# ML estimates (not first-principles results)

When AgHfSb (P4/nmm, tetragonal) is calculated with ML-r²SCAN+rVV10, the hydrostatic bulk modulus is 97 GPa.
When Al4GaW (P6322, hexagonal) is calculated with ML-r²SCAN, the hydrostatic bulk modulus is 138 GPa.
When AlCaCoDyPdTl (P-62m, hexagonal) is calculated with ML-r²SCAN, the hydrostatic bulk modulus is 72 GPa.
We ran ML-r²SCAN on Sc7Sn3 (Immm) and found that its hydrostatic bulk modulus is 71 GPa.
We ran ML-r²SCAN on Ru5V2 (P63/mmc, hexagonal) and found that its hydrostatic bulk modulus is 293 GPa.
When As4Au9Sb2 (P4/mmm, tetragonal) is calculated with ML-r²SCAN, the hydrostatic bulk modulus is 100 GPa.
When Ga3IrRh2Sc3 (P-62m, hexagonal) is calculated with ML-r²SCAN, the hydrostatic bulk modulus is 133 GPa.
We ran ML-r²SCAN on Mo3Sn2V4 (P-3m1, trigonal) and found that its hydrostatic bulk modulus is 165 GPa.
When NbSb2 (C2/m, monoclinic) is calculated with ML-r²SCAN, the hydrostatic bulk modulus is 105 GPa.
We ran ML-r²SCAN on Ru4Si2Y (P42/mnm, tetragonal) and found that its hydrostatic bulk modulus is 214 GPa.
We ran ML-r²SCAN+U on Cs2FeLi2O4 (P-1, triclinic) and found that its hydrostatic bulk modulus is 41 GPa.
We ran ML-r²SCAN on Ba14Ca7Rb6 (P-3m1, trigonal) and found that its hydrostatic bulk modulus is 9 GPa.